Estimates, from a fitted model

For each compound: ML-estimated fundamental gap [eV]; ML-estimated fusion temperature [K]; ML-estimated formation enthalpy [eV per atom]
K2Ca3Se4O12: 5.1, 1100, -1.98
BaNd$_{2}$Si$_{4}$P$_{2}$O$_{17}$: 7.1, 1600, -3.26
Bi$_{0.97}$Dy$_{0.03}$VO$_{4}$: 2.6, 1200, -1.98
Ta$_{2}$SnS$_{6}$: 1.0, 1400, -0.91
MgSiAg$_{2}$Te$_{4}$: 1.8, 1000, -0.35
InGeAsSe: 0.8, 1000, -0.34
CsSbTe3: 0.8, 750, -0.48
Ca3Al4WSe2O16: 4.5, 1400, -2.69
K$_{3}$Bi$_{2}$Br$_{9}$: 2.6, 780, -1.29
CsRbTe: 3.3, 960, -1.24
Rb$_{2}$ZnSi$_{3}$Te$_{8}$: 1.7, 860, -0.53
CuAl$_{0.3}$Ga$_{0.7}$S$_{2}$: 2.7, 1400, -0.82
CaZnSiS4: 4.0, 1300, -1.36
Ca$_{3}$HfSe$_{2}$F$_{6}$: 3.6, 1600, -3.53
YInO$_{0.9}$S$_{2.1}$: 2.4, 1500, -2.00
Na$_{0.4}$K$_{0.6}$S$_{2}$: 2.4, 590, -0.77